Properties predicted by machine learning for known or invented materials (not first-principles results).

GaAg2BS4 (No. 82), V_Ga defect by ML-r2SCAN with HSE06 band edges (remark: further charges may be stable) => transition level above valence band (0/-1) 0.79 eV
C30H30N4O8 (No. 2), (001) surface by ML-r2SCAN+rVV10 => surface energy 0.14 J/m2
TiO4Se (No. 14) by ML-r2SCAN+U (remark: without LO-TO splitting) => highest zone-center phonon 911 cm-1
calcium indium sulfide (No. 66), Li_In defect by ML-r2SCAN with HSE06 band edges (remark: further charges may be stable) => transition level above valence band (+1/0) 0.77 eV
β-In0.5Al1.5O3/β-Ga0.75Al1.25O3 heterostructure grown on β-Al0.75Ga1.25O3(−201) by an ML model of a dielectric-dependent hybrid + spin-orbit coupling (remark: this method failed a lab check) => hole barrier from the first layer into the second 0.34 eV
Rh(001) bonded to Pt2Si(112) by ML-r2SCAN+rVV10 (remark: this method failed a lab check) => work of separation 4.08 J/m²
PdFe4Hf5 (No. 123), V_Fe× defect, iron-rich environment by ML-DFT-r2SCAN => formation energy 1.28 eV
Ra3YIr2O9 (P63/mmc), Ir and Y on each other's sites, charge: 0 by ML-DFT-r2SCAN => energy to exchange two nearby atoms 2.99 eV
Ni2Si on H-terminated diamond(001) by ML-r2SCAN with HSE06 band edges (remark: this method failed a lab check) => electron barrier 4.91 eV
Fe(110) bonded to ZrO2-ended BaZrO3(001) by ML-r2SCAN+rVV10 with HSE06 band edges => electron barrier 1.34 eV
HeLu2Hf2O7 (P212121) by ML-DFT-r2SCAN => electronic permittivity by r2SCAN 4.07
NiBi2/GaSb(100) Schottky junction by ML-r2SCAN with HSE06 band edges (remark: this method failed a lab check) => electron barrier 0.43 eV
As in Al at 650 K by ML-DFT-r2SCAN => free energy of segregation to grain boundaries -0.47 eV
La3In/AlGaN2(10-10) Schottky junction by ML-DFT-r2SCAN => interface energy -0.56 J/m²
YOF(0001) on top of hexagonal CdSe(11-20) by ML-r2SCAN+rVV10 with HSE06 band edges => valence offset (film less substrate) -1.70 eV
In0.875Al0.125P/Al0.875Ga0.125As on In0.375Ga0.625As(001) by ML-HSE06 + spin-orbit coupling (remark: this method failed a lab check) => electron barrier from the first layer into the second 0.19 eV